Surrogate-model predictions

compound	theory	remark	work of separation [J/m^2]
Al(111) coating on OsB2(210)	ML-predicted r²SCAN+rVV10	this method has passed no lab check, and failed one on pairs that react	2.62
Bi2MoO6(100) (Pca2_1) on BaWO4(001) (I4_1/a)	ML-predicted r²SCAN+rVV10	-	0.72
Ni(111) on VC(001) (rock salt structure)	ML-predicted r²SCAN+rVV10	this method has passed no lab check, and failed one on pairs that react	3.45
Ni(111) coating on Mo2C(101)	ML-predicted r²SCAN+rVV10	this method has passed no lab check, and failed one on pairs that react	4.12
ScSi(010) (Cmcm) on RuB2(001) (Pmmn)	ML-predicted r²SCAN+rVV10	-	3.63
Mo3Ge(100) (Pm-3n) on SrIn2P2(0001) (P6_3/mmc)	ML-predicted r²SCAN+rVV10	this method failed a lab check: work of separation	2.8
TaN(11-20) (P-62m) on SrTiN2(001) (P4/nmm)	ML-predicted r²SCAN+rVV10	this method failed a lab check: work of separation	1.32
YIr2(111) (Fd-3m) on ZrB2(0001) (P6/mmm)	ML-predicted r²SCAN+rVV10	-	5.53
P6/mmm CoSn(0001) on Fm-3m GdSb(100)	ML-predicted r²SCAN+rVV10	-	2.25
Ti2N(110) (P4_2/mnm) on NbIr3(110) (Pm-3m)	ML-predicted r²SCAN+rVV10	-	5.66
P4/nmm TaMoN(001) on Cmc21 Gd3GaO6(110)	ML-predicted r²SCAN+rVV10	this method failed a lab check: work of separation	1.2
Nb6C5(021) (C2/m) on Os(0001) (P6_3/mmc)	ML-predicted r²SCAN+rVV10	-	4.02
I-42d CuGaSe2(101) on Fm-3m Rb2Te(110)	ML-predicted r²SCAN+rVV10	-	0.55
Na3OCl(100) (Pm-3m) on Al2O3(100) (C2/m)	ML-predicted r²SCAN+rVV10	-	0.74
Nb(100) (Im-3m) on CuAlS2(110) (I-42d)	ML-predicted r²SCAN+rVV10	this method failed a lab check: work of separation	2.51
ZrTe5(010) (Cmcm) on Ir(111) (Fm-3m)	ML-predicted r²SCAN+rVV10	-	1.32